Estimates, from a fitted model

Columns: ML-estimated volume per atom V₀ [Å³]; ML-estimated linear thermal expansion coefficient [10⁻⁶/K]; ML-estimated melting point [kelvin]; ML-estimated highest optical phonon frequency [wavenumbers]; ML-estimated thermal conductivity κ [W/(cm K)]
ZrV$_{2}$H$_{2}$CO$_{6}$ 10.7 9 1454 2119 0.0313
TeH6Ba0.4C1.6I2 19.0 27 505 2730 0.0122
Al$_{4}$SnS$_{7}$ 23 9 1288 516 0.0149
PrMn$_{2}$Pd$_{2}$ 19.0 12 1405 229 0.132
Hf5Si4Rh2 16.7 9 2473 426 0.126
CdSi3 19.7 9 905 428 0.091
Ag$_{8}$IrS$_{6}$ 19.1 17 1088 335 0.00366
Tl$_{2}$FeN$_{4}$C$_{4}$ 18.1 19 669 2038 0.0181